compound	symmetry	theory	m_e* [m_e]
Rb7NaHg4Pb4	Cmcm	ML-DFT-r2SCAN	0.61